Machine-learning estimates, not calculations

## monoclinic HfO2 (space group P21/c), Be on Hf's site next to Sc on Hf's site
surrogate HSE results
remark: shallow levels aren't counted
(+1/0) defect level above the top of the valence band: 0.64 eV

## 4H-SiC (space group P6₃mc), F dopant on a C site paired with an interstitial Mn atom (F_{C}–Mnᵢ)
estimated HSE results
binding energy Eb (Fermi energy at the conduction band edge, positive means attraction): 2.59 eV